ML estimates for real and hypothetical materials

| formula | symmetry | system | theory | remark | result |
|---|---|---|---|---|---|
| In0.1875Al0.75Ga0.0625As/GaAsP (12.5% P) heterojunction (substrate: GaAs(001)) | - | - | ML-HSE06 with spin–orbit coupling | this method failed a lab check | conduction band offset Ec(GaAs0.875P0.125) − Ec(In0.1875Al0.75Ga0.0625As) -0.11 eV |
| Pm-3m ScPt(111) on I4/mmm Li2CN2(101) | - | - | ML-r²SCAN+rVV10 with HSE06 band edges | this method failed a lab check | Schottky barrier to the conduction band 1.98 eV |
| CH3N2ORb | Pbca | neutral C vacancy defect, at the C-rich extreme | ML-r2SCAN | - | E_form 3.54 eV |
| InBeAgTe3 (010) surface | Cm | - | an ML model of the study of adsorption in HSE06 (starting from r²SCAN+rVV10's structures) | - | energy of oxygen adsorption with the Heyd–Scuseria–Ernzerhof (HSE06) functional 1.04 eV |